Rough figures, taken from calculations and perturbed at random.

Next is Mg(Hf)–Ta(Hf) in o-hafnium oxide (Pca2_1, No. 29) (remark: some electrons of Mg_Hf–Ta_Hf(-5) may be the host's own; Mg_Hf–Ta_Hf(-5) may not be converged), where approximate DFT (r2SCAN) puts the (−2/−5) transition level above the valence band at 5.0 eV.
For C(O)–V(O) in monoclinic hafnium oxide, the E_bind for C(O)^{-2} + V(O)^{0} -> (C(O)–V(O))^{-2} (energy cost of separating the pair) expected from approximate PBE0 is about -0.10 eV.
Property: (−2/−3) triple acceptor level above the valence band; system: Nb on Hf's site next to Sn on Hf's site in monoclinic HfO2 (P21/c); approximate DFT (r2SCAN) value: about 4.8 eV.
Note that the approximate r2SCAN+rVV10 with HSE06 band edges conduction band discontinuity ΔE_c (positive if higher in Ca4As2O) for I4/mmm Ca4As2O(001) on Fm-3m PbSe(100) is about 1.05 eV.
With exchange and correlation described by approximate r2SCAN+rVV10 with HSE06 band edges, the valence band discontinuity ΔE_v (positive if higher in ZrNI) for 1L-HfNCl/1L-ZrNI (remark: this method failed a lab check: barrier for holes) is 2.17 eV.
The E_bind for C(O)^{-2} + F(i)^{-1} -> (C(O)–F(i))^{-3} (energy cost of separating the pair) obtained with approximate hybrid DFT (HSE06) for C(O)–F(i) in quartz (silica) (P3_221, No. 154) (remark: C_O–F_i(-3) can rearrange into a lower defect; C_O–F_i(-3) may not be converged; C_O–F_i can rearrange into a lower defect; F_i can rearrange into a lower defect) is about -0.8 eV.
In the approximate r2SCAN+rVV10 description of monolayer Sb2Te3 on Sb(01-12), the ideal work of separation (unrelaxed) is about 0.6 J m⁻².
Approximate DFT (r2SCAN) predicts the segregation energy from bulk Si for B in place of Ge or Si at the interface of Si0.5Ge0.5 on Si(111) (0.65×10¹⁴ per cm²) (remark: the alloy is an ordered stand-in) to be -0.2 eV.
The segregation energy from bulk Ge that approximate DFT (r2SCAN) assigns to S substituting for Ge or Si at the interface of Ge grown on Si0.25Ge0.75(001) (1.59×10¹⁴ per cm²) (remark: the alloy is an ordered stand-in) is about -0.16 eV.
Turning to Be migration by the vacancy mechanism in La2O3 (P-3m1, hexagonal, on La's site, paired with a vacancy of La, charge -4) (remark: The guest and the vacancy have formal charges of one sign, so they may repel, and be kept together only by the definition), the approximate DFT (r2SCAN) migration energy for two-dimensional diffusion in the (0 0 1) plane amounts to about 0.90 eV.
For the Σ5(310) Ir tilt boundary decorated with Cl at the open substitutional site, the per-defect segregation energy expected from approximate r2SCAN (Ansatz, on a learned potential's structure, mesh ang: 24, spin orbit: True) is about -2.54 eV.
Going by approximate PBE0, the (+1/−1) transition level above the valence band for F(O)–Ge(Zr) in monoclinic zirconia (P2_1/c, No. 14) should be about 3.78 eV.
If approximate DFT (r2SCAN) is used for Bi in place of As or P at the interface of In0.5Ga0.5P on GaAs(001) (0.78×10¹⁴ per cm²), the resulting shift in band alignment of In0.5Ga0.5P with respect to GaAs is 0.0 eV.
Approximate r2SCAN+rVV10 with HSE06 band edges predicts the valence band discontinuity ΔE_v (positive if higher in HfSe2) for PdSe2 on HfSe2 (remark: this method failed a lab check: barrier for holes) to be 0.4 eV.
